# Estimates from a network trained on simulations for possibly hypothetical materials

ML-r2SCAN meta-GGA run on amorphous In66Zn22Se7W5 oxide (remark: a learned potential made the glass) finished: static relative permittivity = 16.2